FePd₉Ir₂ (space group P3̄m1); ML-DFT (r2SCAN); estimated band gap Eg 0.00 eV
Ca3USc2P6 (space group C2/m), (001) surface, from the bulk band edges; ML-r2SCAN+rVV10; ionization potential 3.07 eV
AlAg₂P₄ (space group R3m); ML-DFT (r2SCAN) (remark: without LO-TO splitting); highest optical phonon frequency at Γ 467 cm⁻¹
(GeO₂)₀.₆₃(PbO)₀.₂₈₃(Al₂O₃)₀.₀₈₇ glass; ML-r2SCAN with HSE06's shift (remark: a learned potential made the glass; this method failed a lab check); estimated optical gap E_opt from Tauc extrapolation 4.21 eV
PmSbTe (space group Pnma); ML-DFT (r2SCAN); electronic part of the relative permittivity (εel) 17.7
Sb₂₃Te₂₉Se₄₈ glass (at.%); ML-r2SCAN+rVV10 (remark: a learned potential made the glass); elastic modulus (E) 19.3 GPa
SrCa2GeS4 (space group P42/mcm); ML-DFT (r2SCAN) (remark: without LO-TO splitting); highest optical phonon frequency at Γ 287 cm⁻¹
C in Ni at 700 K; ML-DFT (r2SCAN); grain boundary segregation free energy -0.80 eV
(Lu₂O₃)₀.₃₁₂(Al₂O₃)₀.₂₅(HfO₂)₀.₂₅(SiO₂)₀.₁₈₈ glass; ML-r2SCAN with HSE06's shift (remark: a learned potential made the glass; this method failed a lab check); estimated optical gap E_opt from Tauc extrapolation 5.76 eV
Si₀.₄₃₇₅Ge₀.₅Sn₀.₀₆₂₅/Si₀.₄₀₆₂₅Ge₀.₅₉₃₇₅ heterojunction, (110) orientation, at the in-plane lattice constant of Si₀.₇₅Ge₀.₂₅; ML-HSE06 + SOC (remark: this method failed a lab check); conduction band offset (Si₀.₄₀₆₂₅Ge₀.₅₉₃₇₅ relative to Si₀.₄₃₇₅Ge₀.₅Sn₀.₀₆₂₅) 0.12 eV
Pnnm Zr₂Se(100) contact to C222₁ Y₃TaO₇(010), coincidence cell 2; ML-r2SCAN+rVV10 with HSE06 band edges (remark: this method failed a lab check); Schottky barrier to the conduction band 0.85 eV
IrSiTe (space group P2₁/c), F-on-Te substitution (FTe); ML-r2SCAN with HSE06 band edges (remark: further charges may be stable); acceptor ionization energy (0/−) 0.87 eV
Li₂WO₄(TeO₃)₂ (space group P2₁/c), Te antisite on the Li site (TeLi), in the growth environment that most promotes this defect; ML-r2SCAN+rVV10 with HSE06 band edges (remark: further charges may be stable); formation energy ΔEf with the Fermi level at the center of the bandgap 1.34 eV
ScCuC₂ (space group Amm2); ML-DFT-PBEsol; incompressibility 157 GPa
Y₅AgGa₄ (space group P4/mmm); ML-DFT (r2SCAN); shear modulus G 33.1 GPa
InCr2As3O12 (space group C2/m); ML-HSE06, on the structure from r2SCAN+U; electronic part of the relative permittivity (εel) 3.94